Machine-learning estimates, not calculations

Crystal	Space group	Case	Theory	Result
In0.5Ga0.5As, with In and Ga in alternate (001) planes (the real alloy is mostly random)	-	mobile interstitial Co in the +2 charge state	surrogate r2SCAN	rate-limiting migration barrier 0.51 eV
TiO2	P42/mnm	interstitially diffusing Sn in charge state 0, rutile	ML-HSE06	kinetic barrier to long-range diffusion 1.25 eV
orthorhombic YF3	-	diffusing S interstitials carrying total charge -2	ML-HSE06	kinetic barrier to long-range diffusion 1.08 eV
rhombohedral LaAlO3	-	Mn in interstitial configuration with charge +1	ML-HSE06	hopping barrier for long-range diffusion 1.52 eV